These calculated values have been blurred a little, so none is exact

- quartz (SiO2) in P3221, S_O substitutional defect adjacent to P on the Si sublattice: approximate HSE06 binding energy of the complex formed via P_Si(+1) + S_O(+1) → P_Si–S_O(+2) -1.07 eV
- rutile GeO2, V_Ge-V_O pair: approximate HSE06 (remark: the host may rearrange around v_Ge–v_O(+1); v_Ge–v_O can rearrange into a lower defect; the host may rearrange around v_Ge(-1); v_Ge can rearrange into a lower defect) binding energy (positive if they attract) (v_Ge(-1) + v_O(+2) → v_Ge–v_O(+1)) 3.06 eV
- 4H-SiC, O on C's site next to Sc on Si's site: approximate HSE06 energy lowering upon pairing, O_C(0) + Sc_Si(-1) → O_C–Sc_Si(-1) 1.62 eV
- cubic Sc2O3 in Ia-3, O vacancy and a single Al atom replacing Sc side by side: approximate HSE06 energy lowering upon pairing, Al_Sc(0) + v_O(+2) → Al_Sc–v_O(+2) 0.11 eV
- α-Al2O3, Ti_Al-H_i complex: approximate HSE06 stabilization energy of the pair in Ti_Al(+1) + H_i(+1) → Ti_Al–H_i(+2) -0.52 eV
- sinoite (Si2N2O), Al_Si-V_O pair: approximate HSE06 binding energy (positive if they attract) (Al_Si(-1) + v_O(0) → Al_Si–v_O(-1)) 0.43 eV
- wurtzite AlN in P63mc, oxygen substituting for nitrogen paired with oxygen at a nitrogen site: approximate HSE06 complex binding energy with E_F at the valence band's top -0.65 eV
- diamond, Si on C's site next to Si on C's site: approximate HSE06 fixed-charge binding energy (q = -2) -2.4 eV
- monoclinic ZrO2 in P21/c, nearest-neighbor pair of a missing Zr atom and Ti substituting for Zr: approximate HSE06 (remark: Ti_Zr–v_Zr can rearrange into a lower defect; v_Zr can rearrange into a lower defect) binding energy when E_F lies at mid-gap 0.83 eV
- diamond cubic Si, Zn_Si-F_i pair: approximate HSE06 association energy for Zn_Si(-1) + F_i(+1) → Zn_Si–F_i(0) 1.4 eV
- m-HfO2, In_Hf-In_Hf pair: approximate HSE06 energy released by the reaction In_Hf(-1) + In_Hf(-1) → In_Hf–In_Hf(-2) -0.21 eV
- molybdenite (MoS2) in P63/mmc, N_S substitutional defect as a nearest neighbour of a single O atom replacing S: approximate HSE06 (remark: N_S–O_S(0) has its parts in two layers) neutral binding energy -0.29 eV
- bixbyite In2O3, complex of Si at an In site and a Zn_In substitution: approximate HSE06 E_B (neutral) 2.33 eV
- wurtzite GaN, complex of a cadmium atom occupying a gallium site and germanium on the gallium site: approximate HSE06 binding energy (Fermi level at the valence band's top) -0.04 eV
- hexagonal La2O3 in P-3m1, Hf_La-V_O complex: approximate HSE06 complex binding energy, Hf_La(+1) + v_O(+2) → Hf_La–v_O(+3) 0.44 eV
- zinc-blende GaAs, nearest-neighbor pair of interstitial Li and substitutional Si on the As sublattice: approximate HSE06 binding energy, neutral complex from neutral partners 1.52 eV